Properties predicted by machine learning for possibly hypothetical materials:

- Ac5Y11O24 (I-42d): ML-HSE06 birefringence δ 0.00
- Ba4Sr8Se3S9 (P2/c): ML-HSE06 birefringence δ 0.00
- trigonal BaRh₂O₆ (P-31m): ML-HSE06, on the structure from r2SCAN, of the electrons alone, at long wavelengths birefringence δ 1.49
- CrSiSe3 (R-3): ML-HSE06 birefringence δ 0.73
- CrSi11O25 (P1): ML-r2SCAN birefringence δ 0.03
- monoclinic BeAl₄ZnSi₂O₁₂ (P2₁/c): ML-r2SCAN and HSE06 birefringence δ 0.02
- rhombohedral LaAu₃F₁₂ (R-3c): ML-HSE06 birefringence δ 0.09
- rhombohedral LiSr₃NbO₆ (R-3c): ML-r2SCAN birefringence δ 0.02
- orthorhombic HgZn₂Si₃As₆ (Pna2₁): ML-r2SCAN birefringence δ 0.06
- monoclinic Sr₂LuVO₆ (P2₁/c): ML-HSE06 birefringence δ 0.01
- HfAs2O7 (C2/c): ML-r2SCAN, of the electrons alone, at long wavelengths birefringence δ 0.06
- monoclinic Sc₄Si₃S₃N₆ (C2/m): ML-r2SCAN birefringence δ 0.14
- tetragonal RbInH₂ (P-42₁c): ML-HSE06 birefringence δ 0.31
- tetragonal Si₂MoO₆ (P4₂/mnm): ML-HSE06, of the electrons alone, at long wavelengths birefringence δ 0.09
- orthorhombic BaSn₂O₅ (Pnma): ML-r2SCANh, of the electrons alone, at long wavelengths birefringence δ 0.06
- monoclinic Fr₂ZnI₄ (P2₁/m): ML-HSE06 birefringence δ 0.02